The numbers that follow are not calculations or measurements: all are machine-learned estimates of what the specified method would give. Some random noise has been added.

For the pair binding energy (neutral charge states, negative if unbound) of a defect pair in GaP (F-43m) with substitutional Si on the Ga site next to substitutional Sb on the Ga site, ML-predicted HSE06 yields about 0.36 eV.
The ML-predicted r2SCAN+rVV10 value of the interfacial work of separation (both surfaces relaxed, impurity retained by the one that binds it more strongly) for Fe(110) bonded to WO3(001) (monoclinic tungsten trioxide structure) with 1.3e15 O atoms per square centimetre in between (remark: this method failed a lab check: a work of adhesion's change between two substrates) is about 0.49 J/m2.
As for a complex of the Pt_i defect and Ru at a site normally held by Ti at nearest-neighbour separation in TiO2 (I41/amd), the binding energy (energy released when two neutral defects form a neutral pair) with ML-predicted HSE06 comes out at 3.1 eV.
We consider one Pt atom in an interstitial position at the plane of contact between Li and Si(001) (remark: an idealized interface), for which the ML-predicted r2SCAN segregation energy (negative when the best interface site is more stable than a site inside the semiconductor) is about -2.7 eV.
Density functional theory with ML-predicted HSE06 puts the pair binding strength (energy by which the neutral pair lies below its separate neutral constituents) for a defect pair in bulk 2H-MoS2 with an interstitial Ni atom next to Si at a site normally held by S at 1.69 eV.
